At the ML-r²SCAN+rVV10 level, LaHIBr in P63mc shows a hole mass (in the ab plane) of 2.4 m_e. According to ML-r²SCAN+rVV10, Rb3La4Bi3Sb2 in P4/mmm has a hole mass (in the ab plane) of 0.8 m_e.